Estimated by a model fitted to DFT

Ni(001) bonded to NiSi(111) by ML-predicted r2SCAN+rVV10 (remark: this method has passed no lab check, and failed one on pairs that react) => W_sep 4.38 J m⁻²
hexagonal Zr₅Al₃C(101̄0)/cubic BAs(110) junction by ML-predicted r2SCAN+rVV10 (remark: this method failed a lab check: work of separation) => W_sep 3.11 J m⁻²
orthorhombic ZrTe₅(010)/cubic NiAl(110) junction by ML-predicted r2SCAN+rVV10 => W_sep 0.82 J m⁻²
triclinic HfZrO₄(001) [baddeleyite (001)]/orthorhombic CsCuO(100) junction by ML-predicted r2SCAN+rVV10 => W_sep 1.15 J m⁻²
Mo(110) bonded to WO₂(111) by ML-predicted r2SCAN+rVV10 (remark: this method has passed no lab check, and failed one on pairs that react) => W_sep 2.61 J m⁻²
cubic Cs₂PbCl₆(100)/orthorhombic CdP₂(010) junction by ML-predicted r2SCAN+rVV10 => W_sep 0.37 J m⁻²
tetragonal Sr₄As₂O(001)/cubic BaO(100) junction by ML-predicted r2SCAN+rVV10 => W_sep 0.67 J m⁻²
tetragonal WSi₂(110)/trigonal CaMg₂As₂(101̄1) junction by ML-predicted r2SCAN+rVV10 (remark: this method failed a lab check: work of separation) => W_sep 1.5 J m⁻²
F-43m GaSb(110) on Pnnm CaCl2(100) by ML-predicted r2SCAN+rVV10 => W_sep 0.21 J m⁻²
cubic NbO(100)/hexagonal NbN(101̄2) junction by ML-predicted r2SCAN+rVV10 => W_sep 4.72 J m⁻²
P-3m1 CaMg2Bi2(0001) on Imm2 SrSi6N8(010) by ML-predicted r2SCAN+rVV10 => W_sep 1.23 J m⁻²
Pnnm PtGe2(110) on Fm-3m PbS(100) by ML-predicted r2SCAN+rVV10 (remark: this method failed a lab check: work of separation) => W_sep 0.59 J m⁻²
tetragonal Nb₃Si₂(110)/cubic PtAl(110) junction by ML-predicted r2SCAN+rVV10 => W_sep 4.35 J m⁻²
L12-ordered CuAu₃(100)/rutile-type IrO₂(110) junction by ML-predicted r2SCAN+rVV10 => W_sep 2.15 J m⁻²
I4/mmm TiH2(101) on I-42d CdSiAs2(110) by ML-predicted r2SCAN+rVV10 (remark: this method failed a lab check: work of separation) => W_sep 1.18 J m⁻²
orthorhombic YSi(010)/rhombohedral MnTiO₃(0001) junction by ML-predicted r2SCAN+rVV10 (remark: this method failed a lab check: work of separation) => W_sep 2.11 J m⁻²
hexagonal LaSeF(101̄0)/orthorhombic Sb₂S₃(100) junction by ML-predicted r2SCAN+rVV10 => W_sep 0.2 J m⁻²
tetragonal Pt₂Si(100)/cubic Ti₂C(100) junction by ML-predicted r2SCAN+rVV10 => W_sep 3.38 J m⁻²
bct In(001)/cubic NaF(100) junction by ML-predicted r2SCAN+rVV10 (remark: this method failed a lab check: work of separation) => W_sep 0.29 J m⁻²
R-3m Pt3Te4(0001) on R-3m TlBiS2(0001) by ML-predicted r2SCAN+rVV10 (remark: this method failed a lab check: work of separation) => W_sep 0.34 J m⁻²
hexagonal Y₅Ge₃(0001)/trigonal Sb₂Te(0001) junction by ML-predicted r2SCAN+rVV10 => W_sep 2.24 J m⁻²
Pm-3n Nb3Sn(110) on Fm-3m Au(100) by ML-predicted r2SCAN+rVV10 => W_sep 4.08 J m⁻²
P21/c Ca3WO6(001) on I4/mmm Tb2O2Te(101) by ML-predicted r2SCAN+rVV10 => W_sep 1.46 J m⁻²
MgCu2-type YNi₂(111)/cubic ScPd₃(111) junction by ML-predicted r2SCAN+rVV10 => W_sep 3.28 J m⁻²
hexagonal MnBi(101̄0)/cubic CuI(100) junction by ML-predicted r2SCAN+rVV10 (remark: this method failed a lab check: work of separation) => W_sep 0.86 J m⁻²
rhombohedral ZnSnO₃(112̄0)/trigonal Te(101̄0) junction by ML-predicted r2SCAN+rVV10 => W_sep 0.39 J m⁻²
orthorhombic PdGe(111)/hexagonal Re(101̄1) junction by ML-predicted r2SCAN+rVV10 => W_sep 3.89 J m⁻²
tetragonal NbP(001)/cubic Mo₃Ge(100) junction by ML-predicted r2SCAN+rVV10 => W_sep 4.87 J m⁻²
tetragonal Cr₅B₃(101)/rhombohedral perovskite LaCuO₃(011̄2) junction by ML-predicted r2SCAN+rVV10 => W_sep 5.7 J m⁻²
Amm2 KNbO3(100) on Pnnm FeP2(101) by ML-predicted r2SCAN+rVV10 => W_sep 0.47 J m⁻²
Fd-3m PrPt2(110) on Cmcm CaAg(001) by ML-predicted r2SCAN+rVV10 => W_sep 2.28 J m⁻²
cubic SrF₂(111)/rhombohedral KSmS₂(0001) junction by ML-predicted r2SCAN+rVV10 => W_sep 0.22 J m⁻²